crystal; space group; system; method; remark; result
Hf5IrPt6; Immm; -; ML-DFT (r2SCAN); -; estimated energy gap 0.00 eV
monoclinic Au1 Ga2 Mg8(11-2) surface; C2/m, No. 12; -; ML-DFT (r2SCAN); -; vacuum work function 3.84 eV
orthorhombic potassium orthovanadate; Pmn2_1, No. 31; -; ML-r2SCANh; -; static dielectric constant 6.22
K(110)/YCrO3(110) interface; -; -; ML-r2SCAN+rVV10 with HSE06 band edges; this method failed a lab check; Schottky barrier Φn 1.60 eV
ScNiIrAl; F-43m; -; ML-hybrid DFT (HSE06); -; estimated energy gap 0.00 eV
La(111) coating on TaB(111); -; -; ML-r2SCAN+rVV10; this method failed a lab check; interfacial work of separation 3.08 J/m^2
Pd(111)–PtSe2 monolayer interface; -; -; ML-r2SCAN+rVV10 with HSE06 band edges; this method failed a lab check; Schottky barrier Φn 1.15 eV
cubic Al1 Ga1 Rh2; Fm-3m, No. 225; -; ML-DFT (r2SCAN); -; bulk elastic modulus 217 GPa
CuFeSeO; Cc; neutral O vacancy, O-rich; ML-DFT (r2SCAN); -; energy of formation 3.73 eV
K on AlAs(001); -; -; ML-DFT (r2SCAN); -; interface energy E_int -0.05 J/m^2
YGaO3/KNbO3 heterojunction, pseudomorphic on KSbO3(001); -; -; an ML model of a dielectric-dependent hybrid + spin-orbit coupling; this method failed a lab check; valence band step from KNbO3 to YGaO3 -0.20 eV
CsBiCoBr6; P312; (0001) surface; ML-r2SCAN+U+rVV10; -; ionization potential 5.60 eV
amorphous Sn29Ag8S52Te11; -; -; ML-r2SCAN+rVV10; a learned potential made the glass; modulus of elasticity 31.4 GPa
MgAu(110)/TlInSe2(100) junction; -; -; ML-r2SCAN+rVV10; this method failed a lab check; interfacial work of separation 0.70 J/m^2
Ga2AsSb(110) covered by Ni3Ge; -; -; ML-r2SCAN with HSE06 band edges; this method failed a lab check; Schottky barrier Φn 0.10 eV
orthorhombic Ba1 Si2 Y1; Amm2, No. 38; -; ML-DFT (r2SCAN); -; bulk elastic modulus 56 GPa
a-Bi0.66Al0.34O1.5; -; -; ML-r2SCAN with HSE06's shift; "a learned potential made the glass; this method failed a lab check"; estimated Tauc bandgap Eg 3.34 eV
monoclinic Al18 Rh2 Ru4 Si9 Y9; P2_1/m, No. 11; -; ML-DFT (r2SCAN); -; estimated energy gap 0.00 eV
In0.75Ga0.25As0.4375P0.5625/CdSTe (Te content 31.25%) heterojunction, pseudomorphic on InP(001); -; -; ML-HSE06 + spin-orbit coupling; this method failed a lab check; valence band step from CdS0.6875Te0.3125 to In0.75Ga0.25As0.4375P0.5625 0.21 eV
Mo0.73Cu0.17Hf0.1 metallic glass; -; -; ML-DFT (r2SCAN); "a learned potential made the glass; the modulus is about 15% above a fully relaxed glass's"; modulus of elasticity 144 GPa
a-Ta0.61Hf0.31Zn0.08O2.23; -; -; ML-DFT (r2SCAN); a learned potential made the glass; static dielectric constant ε0 18.4
Fe7In5Pd19; C2/m; -; ML-DD-r2SCANH with spin-orbit coupling; -; estimated energy gap 0.46 eV
NaLiS; P4/nmm; -; ML-hybrid DFT (HSE06); -; high-frequency dielectric constant 3.56
LaBi(100)/Gd2BiO2(001) junction; -; -; ML-r2SCAN+rVV10; this method failed a lab check; interfacial work of separation 1.67 J/m^2
a-Si0.72Ta0.22Y0.06O2.08; -; -; ML-hybrid DFT (HSE06); a learned potential made the glass; estimated band gap (tail states included) 5.27 eV
LiZnFeIn2VO8; C2/m; (001) surface; ML-RPBE; -; RPBE-calculated oxygen adsorption energy ΔE_O* 1.67 eV
monoclinic F8 Ge1 Pb2; P2_1, No. 4; -; ML-DFT (r2SCAN); -; effective mass of holes 3.7 m0
tetragonal La1 Rh1 Sr2; P4/nmm, No. 129; -; ML-DFT (r2SCAN); -; shear modulus G 11.8 GPa
Ta3Au on HfSiO4; -; -; ML-DFT (r2SCAN); a learned potential made the glass; ideal work of separation with unrelaxed surfaces 1.37 J/m^2
Ba3(BO3)2; C2/m; -; ML-DFT (r2SCAN); -; estimated energy gap 4.01 eV
orthorhombic Cr2 Cu3 Ga2 O12 Y1(151) surface; Amm2, No. 38; -; ML-DFT (r2SCAN); -; specific surface energy 1.13 J/m^2
monoclinic Ac2 La2 N2 S1 Se2; C2/m, No. 12; -; ML-hybrid DFT (HSE06); -; estimated energy gap 1.98 eV